Nb(110) on Sr-ended SrZrO3(101) (orthorhombic perovskite structure) | ML-r2SCAN+rVV10 (remark: this method failed a lab check) | work of separation 1.3 J/m²
Ni(001)/V-ended A15-type V3Si(111) | ML-r2SCAN+rVV10 (remark: this method failed a lab check) | work of separation 4.7 J/m²
Na(110)/MnP-type NiSi(210) | ML-r2SCAN+rVV10 (remark: this method failed a lab check) | work of separation 1.6 J/m²
Sb(0001)/Sr-ended orthorhombic perovskite-type SrHfO3(010) | ML-r2SCAN+rVV10 (remark: this method failed a lab check) | work of separation 0.4 J/m²
Na(110)/fluorite-type BaF2(110) | ML-r2SCAN+rVV10 (remark: this method failed a lab check) | work of separation 0.4 J/m²
Nb(110)/delafossite-type PtCoO2(01−12) | ML-r2SCAN+rVV10 (remark: this method failed a lab check) | work of separation 4.0 J/m²
Be(0001)/MnP-type NiGe(011) | ML-r2SCAN+rVV10 (remark: this method failed a lab check) | work of separation 2.2 J/m²
Ni(111) on N-ended Ta2N(11−21) (ε-Fe2N structure) | ML-r2SCAN+rVV10 (remark: this method failed a lab check) | work of separation 3.1 J/m²
Ru(0001)/rock salt-type NaF(110) | ML-r2SCAN+rVV10 (remark: this method failed a lab check) | work of separation 0.6 J/m²
Co(0001)/Ta-ended aluminium diboride-type TaB2(0001) | ML-r2SCAN+rVV10 (remark: this method failed a lab check) | work of separation 5.4 J/m²
Ni(111)/FeB-type TiSi(110) | ML-r2SCAN+rVV10 (remark: this method failed a lab check) | work of separation 3.8 J/m²
Na(110) on Ga2O3(010) (β-gallia structure) | ML-r2SCAN+rVV10 (remark: this method failed a lab check) | work of separation 1.6 J/m²
Zn(0001)/wurtzite-type BeO(10−10) | ML-r2SCAN+rVV10 (remark: this method failed a lab check) | work of separation 0.4 J/m²
Os(0001) on ScN(001) (rock salt structure) | ML-r2SCAN+rVV10 (remark: this method failed a lab check) | work of separation 2.1 J/m²
Rh(111)/rutile-type IrO2(100) | ML-r2SCAN+rVV10 (remark: this method failed a lab check) | work of separation 2.9 J/m²
Au(111) on TiO2-ended SrTiO3(001) (cubic perovskite structure) | ML-r2SCAN+rVV10 (remark: this method failed a lab check) | work of separation 0.8 J/m²
V(110)/Fe2P-type Pd2Si(11−21) | ML-r2SCAN+rVV10 (remark: this method failed a lab check) | work of separation 4.2 J/m²
Ba(110) on B-ended HfB2(0001) (aluminium diboride structure) | ML-r2SCAN+rVV10 (remark: this method failed a lab check) | work of separation 3.2 J/m²
Fe(110)/FeB-type TiB(210) | ML-r2SCAN+rVV10 (remark: this method failed a lab check) | work of separation 4.4 J/m²
Al(111)/C40-type NbSi2(0001) | ML-r2SCAN+rVV10 (remark: this method failed a lab check) | work of separation 3.0 J/m²
Pd(001)/TiSi2(010) (C49 type) | ML-r2SCAN+rVV10 (remark: this method failed a lab check) | work of separation 4.5 J/m²
Sn(100)/scheelite-type CaMoO4(001) | ML-r2SCAN+rVV10 (remark: this method failed a lab check) | work of separation 0.3 J/m²
Nb(110)/TaN-ended TaN(10−11) (tungsten carbide type) | ML-r2SCAN+rVV10 (remark: this method failed a lab check) | work of separation 4.0 J/m²
Li(110)/ThH2-type Pt2Si(100) | ML-r2SCAN+rVV10 (remark: this method failed a lab check) | work of separation 2.8 J/m²
CuPd(110)/β-NaFeO2-type LiGaO2(010) | ML-r2SCAN+rVV10 (remark: this method failed a lab check) | work of separation 1.4 J/m²
Sr(001)/Co2Si-type Ni2Si(210) | ML-r2SCAN+rVV10 (remark: this method failed a lab check) | work of separation 2.1 J/m²
V(110) on Mg2SiO4(100) (olivine structure) | ML-r2SCAN+rVV10 (remark: this method failed a lab check) | work of separation 1.3 J/m²
Re(0001)/β-NaFeO2-type LiGaO2(010) | ML-r2SCAN+rVV10 (remark: this method failed a lab check) | work of separation 1.7 J/m²
CuPd(110)/berlinite-type AlPO4(10−12) | ML-r2SCAN+rVV10 (remark: this method failed a lab check) | work of separation 0.7 J/m²
Bi(0001)/TiAl-ended antiperovskite-type Ti3AlC(001) | ML-r2SCAN+rVV10 (remark: this method failed a lab check) | work of separation 1.3 J/m²
CuAu(101)/rock salt-type TiN(110) | ML-r2SCAN+rVV10 (remark: this method failed a lab check) | work of separation 2.5 J/m²
Pt3Sn(111)/α-MoB-type MoB(112) | ML-r2SCAN+rVV10 (remark: this method failed a lab check) | work of separation 3.5 J/m²